{"compound": "melt-quenched amorphous (TiO2)0.529(Na2O)0.243(Ta2O5)0.228", "method": "ML-r2SCAN", "remark": "a learned potential made the glass", "dielectric constant κ (static)": 18.0}
{"compound": "Ti(0001)/MoSi2(001) stack", "method": "ML-r²SCAN+rVV10", "remark": "this method failed a lab check", "W_sep [J/m2]": 4.74}